According to ML-HSE06 hybrid DFT, H<sub>3</sub>MnSc<sub>3</sub>S<sub>8</sub> [R-3m] has a predicted E<sub>g</sub> of 1.2 eV.

At the ML-r2SCAN meta-GGA level, O<sub>2</sub>RuC [R3m] shows a predicted E<sub>g</sub> of 0.6 eV.